# Output of a DFT surrogate for materials that may not exist (not simulated directly)

ML-r²SCAN with HSE06 band edges run on Sr3MoO6 [P21/c], V on Sr's site, in the growth that favours it most (remark: further charges may be stable) finished: formation energy ΔE_f with the Fermi level at the center of the bandgap = -1.23 eV
ML-r²SCAN with HSE06 band edges run on yttrium oxide [C2/m], Ho_Y, at the chemical potential limit most favorable to the defect (remark: further charges may be stable) finished: formation energy ΔE_f with the Fermi level at the center of the bandgap = 0.16 eV
an ML model of the study of a defect (r²SCAN, against HSE06's band edges) run on Sc2TiO5 [Cmc2_1], Nb_Ti (remark: further charges may be stable) finished: E_f(defect) at E_F = (E_V + E_C)/2 for the most favorable chemical potentials = -0.45 eV
ML-r²SCAN+rVV10 with HSE06 band edges run on BeCdSn2As4 [I-4], Ni_Sn, at the chemical potential limit most favorable to the defect (remark: further charges may be stable) finished: formation energy ΔE_f with the Fermi level at the center of the bandgap = 1.67 eV